# Properties predicted by machine learning for materials that may not exist

1. Nb5CuRu3 [P-6m2]: ML-r2SCAN, quasi-harmonic to first order average linear CTE at 300 K (r2SCAN) 7 ppm/K
2. Hf5Mn5Pb4O24 [C2]: ML-r2SCAN+U electron effective mass m* 3 m_e
3. manganese gold phosphide (Mn3Au2P5) [R-3m], (01-12) surface: ML-r²SCAN work function 5.1 eV
4. scandium thallium indium oxide (Sc6TlInO2) [Cmmm]: ML-r2SCAN+rVV10 formation energy per atom -1.6 eV atom⁻¹
5. hafnium palladium vanadium oxide (HfPd7V16O56) [R-3]: ML-r²SCAN predicted VBM–CBM gap 1.6 eV
6. CoMnNaSe2S [P21/m]: ML-HSE06 predicted VBM–CBM gap 0.2 eV
7. lithium cobalt platinum sulfide (LiCoPtS4) [Imma]: ML-r2SCAN+rVV10 elastic shear modulus 40 GPa
8. Hf-Ni-Au compound Hf8NiAu2 [C2/m]: ML-r²SCAN ħω_p 2.3 eV
9. magnesium zinc molybdenum oxide (Mg2ZnMoO6) [I4/m], (100) surface, from the bulk band edges: ML-HSE06 ionization energy 8.0 eV
10. (112)-oriented ThSiS4 surface [I41/a]: ML-r²SCAN ionization energy 6.3 eV
11. La33Al3Zn21Ni14 [Immm], Ni migration by the vacancy mechanism, path: the easiest: ML-r2SCAN on a learned potential's paths migration energy barrier 1.3 eV
12. Immm Na2PtO2(001) on top of Pm-3m BaZrO3(100): ML-r2SCAN+rVV10 (remark: this method failed a lab check) work of separation per unit area 1.7 J m-2
13. Fm-3m YSb(100)/Fm-3m KH(100) interface, coincidence cell 2: ML-r2SCAN+rVV10 with HSE06 band edges (remark: this method failed a lab check) electron barrier height 1.2 eV
14. strontium cerium oxide (Sr6CeO8) [Fm-3m]: ML-r²SCAN predicted VBM–CBM gap 3.0 eV
15. zirconium palladium phosphide (Zr2Pd2P3) [C2/m]: ML-r²SCAN predicted VBM–CBM gap 0.0 eV
16. V2Rh [P3]: ML-r²SCAN ħω_p 2.6 eV
17. indium cadmium selenide (InCdSe3) [P-31m], evaluated at temperature T = 300 K: ML-r2SCAN+rVV10 κL (isotopically pure) 1.4 W/m-K
18. film of Ag(001) on NaF(001) (rock salt structure): ML-r2SCAN+rVV10 with HSE06 band edges electron barrier height 4.0 eV
19. W0.43Zn0.31Ge0.17Si0.09O2.12 glass: ML-r²SCAN (remark: a learned potential made the glass) static dielectric constant 9
20. hafnium nitride (Hf3N) [R-3c], (10-10) surface: ML-r²SCAN work function 3.3 eV
21. cesium sodium arsenide (Cs2NaAs) [P63/mmc]: ML-r2SCAN+rVV10 effective mass of a hole (m*h) 2.9 m_e
22. La0.51Si0.35B0.14O1.675 glass: ML-r2SCAN+rVV10 (remark: a learned potential made the glass) elastic modulus (E) 74 GPa
23. In0.96Ge0.04O1.52 glass: ML-r2SCAN+rVV10 (remark: a learned potential made the glass) density 6.8 g/cm^3
24. Sc-Mn-Sn compound Sc2MnSn [Fm-3m]: ML-r²SCAN bulk modulus 72 GPa